compound & space group & case & method & remark & result \\
\hline
V3P2 & P-31m & - & ML-r2SCAN+rVV10 & - & B0 185 GPa \\
PaLiO₃ & Pnma, orthorhombic & cobalt atom occupying a protactinium lattice site, growth conditions most conducive to defect formation & ML-r2SCAN with HSE06 band edges & further charges may be stable & E_form (EF at midgap) 1.6 eV \\
Ni₂Ho₅Te₂ & Cmce, orthorhombic & - & ML-HSE06 hybrid DFT & 4f levels left out & estimated band gap Eg 0.0 eV \\
calcium tungstate (CaWO₄) & I4₁/a, tetragonal & nitrogen atom occupying an oxygen lattice site & ML-HSE06 hybrid DFT & further charges may be stable & (1−/0) defect level above the top of the valence band 2.3 eV \\
Bi₂S & P-3m1, trigonal & - & ML-r2SCAN+rVV10 & - & B0 38 GPa \\
Sr4Sb3O & P2/c & (001) surface & ML-r2SCAN meta-GGA & - & vacuum work function 2.5 eV \\
Zr3MoN6 & Pmn21 & - & ML-r2SCAN meta-GGA & - & B0 201 GPa \\
glassy LaHfON (39.4 at.% La, 7 at.% Hf, 15 at.% O and 38.6 at.% N) & - & - & ML-r2SCAN+rVV10 & a learned potential made the glass & modulus of elasticity 69 GPa \\
MnRh2 & P-3m1 & - & ML-r2SCAN meta-GGA & - & B0 200 GPa \\
1L SnS/Cu₃Au(111) interface & - & - & ML-r2SCAN+rVV10 with HSE06 band edges & this method failed a lab check & barrier height ΦBn 1.0 eV \\
Ni₇Ga₅U₃Hf & P-4m2, tetragonal & - & ML-r2SCAN meta-GGA & - & estimated band gap Eg 0.0 eV \\
SrTiV2O8 & P-3m1 & - & ML-HSE06 hybrid DFT & - & high-frequency relative permittivity 3.9 \\
FeMgO₃ & Pnma, orthorhombic & - & ML-r2SCAN+U & - & plasma energy 2.1 eV \\
ZnSr₂AsP(112) surface & Cmc2₁, orthorhombic & from the bulk band edges & ML-r2SCAN+rVV10 & - & ionisation energy 3.2 eV \\
Zn₆LaCa₅ & Cmmm, orthorhombic & - & ML-r2SCAN meta-GGA & - & plasma energy 4.1 eV \\
non-crystalline Fe-Ni-Cu-Sn (31 at.% Ni, 20 at.% Cu and 16 at.% Sn, balance Fe) & - & - & ML-r2SCAN meta-GGA & a learned potential made the glass & ΔE_form 0.1 eV per atom \\
Co₂LiGe & Fm-3m, cubic & - & ML-DFT (PBEsol) & - & B0 178 GPa \\
AlGa₇Sb₈ & F-43m, cubic & hydrogen interstitial & an ML model of the study of a defect (r2SCAN+rVV10, against HSE06's band edges) & further charges may be stable & defect formation energy for a midgap Fermi level, minimized over the allowed atomic chemical potentials 1.9 eV \\
Be₂MgSe₃ & C2/c, monoclinic & nickel atom occupying a beryllium lattice site, growth conditions most conducive to defect formation & ML-r2SCAN with HSE06 band edges & further charges may be stable & E_form (EF at midgap) 0.4 eV \\
In₂Cd₂O₅(01-12) surface & R3m, rhombohedral & - & ML-r2SCAN meta-GGA & - & ionisation energy 5.7 eV \\
Fm-3m PbS(100) on I-42d CuBSe2(110) & - & - & ML-r2SCAN+rVV10 with HSE06 band edges & - & hole barrier from PbS into CuBSe₂ 0.7 eV \\
In₂RaO₄ & C2/c, monoclinic & - & ML-r2SCAN meta-GGA & - & mean κ_lat at 300 K with no phonon–isotope scattering (r2SCAN phonon BTE) 4 W/(m·K) \\
V₄BaO₉ & P2/c, monoclinic & neutral vanadium vacancy defect, vanadium-rich environment & ML-r2SCAN+U & - & formation energy E_f 5.3 eV \\
Ga₂BaTe₄O(110) surface & P1, triclinic & from the bulk band edges & ML-r2SCAN+rVV10 & - & ionisation energy 5.2 eV \\
SrSb₂PdO₅ & P4/mbm, tetragonal & - & ML-r2SCAN meta-GGA & - & mean κ_lat at 300 K with no phonon–isotope scattering (r2SCAN phonon BTE) 2.8 W/(m·K) \\
Mo on top of amorphous ZrO₂ & - & - & ML-r2SCAN meta-GGA & a learned potential made the glass; this method failed a lab check & WF_eff 4.0 eV \\
Mn2VS4 & P-1 & Nb on S's site & ML-DD-RSH-CAM & further charges may be stable & (1−/0) defect level above the top of the valence band 1.1 eV \\
PbFeAl₆O₉ & P321, trigonal & temperature: 300 & ML-r2SCAN meta-GGA & - & mean κ_lat at 300 K with no phonon–isotope scattering (r2SCAN phonon BTE) 5 W/(m·K) \\
Au₈Zn₇Zr₆Mg₂Ac & C2, monoclinic & - & ML-r2SCAN meta-GGA & - & plasma energy 2.2 eV \\
Na₂(HCO₃)F·H₂O & P2₁/m, monoclinic & - & ML-r2SCAN meta-GGA & without LO-TO splitting & highest phonon wavenumber at q = 0 (without LO–TO splitting) 3506 cm⁻¹ \\
Sr0.5Pb0.5ZrO3/LaSc0.5In0.5O3 on Sr0.5Pb0.5ZrO3(001) & - & - & an ML model of a dielectric-dependent hybrid with spin–orbit coupling & this method failed a lab check & hole barrier from Sr₀.₅Pb₀.₅ZrO₃ into LaSc₀.₅In₀.₅O₃ 0.7 eV \\
InₓGa₁₋ₓSb (x = 0.25)/InP₁₋ₓSbₓ (x = 0.5625) heterojunction grown on In₀.₆₂₅Al₀.₃₇₅As(001) & - & - & ML-HSE06 with spin–orbit coupling & this method failed a lab check & hole barrier from In₀.₂₅Ga₀.₇₅Sb into InP₀.₄₃₇₅Sb₀.₅₆₂₅ 0.3 eV \\